# Surrogate-model predictions for possibly hypothetical materials (not simulated directly)

Ti5Si4 (010) [Pnma] by ML-PBEsol -> work function φ 5.1 eV
SiNi2B2 (114) [I4/mmm] by ML-r2SCAN -> work function φ 4.9 eV